Formula	Space group	Method	Smallest principal value of unscreened ħω_p [eV]
Y2Pd6B	R-3m	ML-DFT (r2SCAN)	3.10
NiIr3Ge3	R-3	ML-DFT (r2SCAN)	2.65
Ag2Ga2Sn	P4/mbm	ML-DFT (r2SCAN)	6.60
Ca3Al4Si6	P-3m1	ML-DFT (r2SCAN)	0.68